| compound | symmetry | functional | remark | result |
|---|---|---|---|---|
| hexagonal Ag1 Sb1 Sr1 | P-62m, #189 | ML-r2SCAN+rVV10, quasi-harmonic to first order | - | r2SCAN-calculated average linear thermal expansivity at room temperature 17.1 ppm/K |
| Si0.49Zr0.34Al0.17O1.393N0.348 glass | - | ML-r2SCAN+rVV10 | a learned potential made the glass | mass density (ρ) 3.67 g/cm3 |
| ScRu contact to AlGaN2 (0001) | - | ML-r2SCAN with HSE06 band edges | this method failed a lab check | n-type Schottky barrier height 1.54 eV |
| trigonal Al2 Ca1 Sn2(01-14) slab | P-3m1, #164 | ML-r2SCAN | - | work function Φ 3.97 eV |